Estimated by a model fitted to DFT

Cs2PtCl6(110) (Fm-3m)/K2PtCl6(100) (Fm-3m) by ML-estimated r2SCAN+rVV10 → work of separation 0.15 J/m^2
Ni3P(110) (I-4)/HgPo(110) (Fm-3m) by ML-estimated r2SCAN+rVV10 → work of separation 1.74 J/m^2
WS2(0001) (P63/mmc)/LaBr3(10-10) (P63/m) by ML-estimated r2SCAN+rVV10 → work of separation 0.2 J/m^2
Fe(100) (Im-3m)/TaO2(100) (P42/mnm) by ML-estimated r2SCAN+rVV10 → work of separation 2.37 J/m^2
La2BiO2(101) (I4/mmm)/SrCaGe(001) (Pnma) by ML-estimated r2SCAN+rVV10 (remark: this method failed a lab check: work of separation) → work of separation 1.27 J/m^2
Na3OCl(110) (Pm-3m)/RbNdSe2(10-14) (R-3m) by ML-estimated r2SCAN+rVV10 → work of separation 0.72 J/m^2
HfB12(100) (Fm-3m)/K2PtS2(001) (Immm) by ML-estimated r2SCAN+rVV10 (remark: this method failed a lab check: work of separation) → work of separation 0.46 J/m^2
CoGa(111) (Pm-3m)/RbHoS2(0001) (R-3m) by ML-estimated r2SCAN+rVV10 (remark: this method failed a lab check: work of separation) → work of separation 0.42 J/m^2
HoRh(110) (Pm-3m)/Pd(111) (Fm-3m) by ML-estimated r2SCAN+rVV10 → work of separation 3.84 J/m^2
Os(0001) coating on Sn-terminated 211 MAX-type Ti2SnC(0001) by ML-estimated r2SCAN+rVV10 (remark: this method has passed no lab check, and failed one on pairs that react) → work of separation 3.67 J/m^2
CaMoO4(101) (I41/a)/AgAlS2(110) (I-42d) by ML-estimated r2SCAN+rVV10 → work of separation 0.49 J/m^2
I41md TaP(101) on I-42d AgAlTe2(101) by ML-estimated r2SCAN+rVV10 (remark: this method failed a lab check: work of separation) → work of separation 1.52 J/m^2
Er(10-10) (P63/mmc)/TaON(100) (P21/c) by ML-estimated r2SCAN+rVV10 (remark: this method failed a lab check: work of separation) → work of separation 3.12 J/m^2
RbHoSe2(0001) (R-3m)/KInTe2(100) (I4/mcm) by ML-estimated r2SCAN+rVV10 → work of separation 0.29 J/m^2
P4/mmm PdHg(111) on P-62m TaN(11-20) by ML-estimated r2SCAN+rVV10 → work of separation 1.58 J/m^2
Ta3Al2C(100) (P4132)/AlF3(01-12) (R-3c) by ML-estimated r2SCAN+rVV10 (remark: this method failed a lab check: work of separation) → work of separation 1.09 J/m^2
Re(10-10) (P63/mmc)/Pt2Ge3(201) (Pnma) by ML-estimated r2SCAN+rVV10 → work of separation 3.49 J/m^2
P-62m CaP(10-10) on Cmce BaSiN2(010) by ML-estimated r2SCAN+rVV10 → work of separation 1.23 J/m^2
Tc(10-11) (P63/mmc)/Ac(100) (Fm-3m) by ML-estimated r2SCAN+rVV10 → work of separation 3.01 J/m^2
Cr3C2(001) (Pnma)/YIr2(100) (Fd-3m) by ML-estimated r2SCAN+rVV10 → work of separation 4.46 J/m^2
NbFeSb(110) (F-43m)/ZnTe(110) (F-43m) by ML-estimated r2SCAN+rVV10 → work of separation 1.95 J/m^2
Fm-3m Ag(111) on Fd-3m MgSc2S4(100) by ML-estimated r2SCAN+rVV10 (remark: this method failed a lab check: work of separation) → work of separation 0.77 J/m^2
BaTiF6(10-10) (R-3m)/FeAs2(010) (Pnnm) by ML-estimated r2SCAN+rVV10 → work of separation 0.25 J/m^2
Cmcm Nb2B3(010) on Fd-3m Si(111) by ML-estimated r2SCAN+rVV10 (remark: this method failed a lab check: work of separation) → work of separation 3.6 J/m^2